Machine-learning estimates for possibly hypothetical materials (not calculations):

When F at the S position in trigonal TiS2 [P-3m1] (in the growth that favours it most) is calculated with ML-r2SCAN+rVV10 with HSE06 band edges (remark: further charges may be stable), the ΔHf (EF = E_VBM + Eg/2) is 0.4 eV. When ScMgAuIn [F-43m] is calculated with ML-DFT-r2SCAN, the intraband plasma frequency is 5.6 eV. We ran ML-r2SCAN+rVV10 with HSE06 band edges on KTaO3(110) (cubic perovskite structure) covered by Rh(111) and found that its Ec − EF at the interface is 0.1 eV. We ran ML-r2SCAN+rVV10 on C20H20N2O8Mg [P-1] and found that its electron band mass is 7 mₑ. When tetragonal Sc3O6(SnO4) [P-4m2] is calculated with ML-r2SCAN+rVV10, the elastic shear modulus is 50 GPa. We ran ML-DFT-r2SCAN on orthorhombic CaPtCl4 [Cmmm] and found that its estimated E_gap is 1.6 eV. We ran ML-DD-RSH-CAM on a Ga self-interstitial in cubic GaAs [F-43m] (remark: further charges may be stable) and found that its trap level Et − Ev (+1/0) is 1.5 eV. When monoclinic Sr6FeCr5 [P2/m] is calculated with ML-DFT-r2SCAN, the intraband plasma frequency is 1.6 eV. We ran ML-DFT-r2SCAN on (Ac,Ca)Ox-inserted amorphous SiO2/HfO2 (inserted cations: 75% Ac, 25% Ca) (remark: a learned potential made the glass; this method failed a lab check; the HfO2 is largely crystalline) and found that its threshold voltage shift is -0.69 V. We ran ML-r2SCAN+rVV10 on a (20-1)-oriented monoclinic Na3Zn10In5Ag2S20 surface [C2/m] and found that its surface energy σ is 0.6 J m-2. We ran ML-r2SCAN+rVV10 on 1L-BiOI supported on AuIn2(111) and found that its unrelaxed work of separation W_sep is 0.3 J m-2. We ran ML-r2SCAN+rVV10 with HSE06 band edges on interstitial H in Nb2S9 [P-1] (in the growth that favours it most) (remark: further charges may be stable) and found that its ΔHf (EF = E_VBM + Eg/2) is 0.6 eV.